Machine-learning estimates, not calculations

SiC (P63mc), O migration by the interstitial mechanism, 4H, charge +2 | ML-r2SCAN | migration barrier: 2.65 eV